# ML estimates for materials that may not exist

SrLa4Cu2As4O17 (#3) by ML-DFT-r2SCAN => predicted E_g 1.74 eV
Ga3Sn3BiO12 (P21) by ML-DFT-r2SCAN => predicted E_g 2.65 eV
Sc2GaVO6 (#73) by ML-r²SCAN+U => predicted E_g 1.65 eV
MgWNi14 (#123) by ML-DFT-r2SCAN => predicted E_g 0.00 eV
Cu4Re6PdPtN12 (#156) by ML-DFT-r2SCAN => predicted E_g 0.00 eV
Nb4Mo2N (#25) by ML-DFT-r2SCAN => predicted E_g 0.00 eV
CsTiPt2 (#139) by ML-DFT-r2SCAN => predicted E_g 0.00 eV
TiNb2Ga6 (#215) by ML-DFT-r2SCAN => predicted E_g 0.00 eV
SrBi12Sc10ZrO36 (#1) by ML-r²SCAN+U+rVV10 => predicted E_g 3.05 eV
Na3CaCuMo3O12 (#206) by ML-DFT-r2SCAN => predicted E_g 1.36 eV
Zn3Ga3Cu3Ir (#2) by ML-DFT-r2SCAN => predicted E_g 0.00 eV
CeAl4Sb2P3 (#217) by ML-r²SCAN+rVV10 => predicted E_g 0.44 eV
Sc2BeNiTe2S2 (#10) by ML-DFT-r2SCAN => predicted E_g 0.06 eV
Ca3ZrTi2Mn2O16 (P-1) by ML-optB86b-vdW => predicted E_g 0.77 eV
Mg2Ni3Mn (P63/mmc) by ML-DFT-r2SCAN => predicted E_g 0.00 eV
BiTaTcO6 (#163) by ML-DFT-r2SCAN => predicted E_g 1.56 eV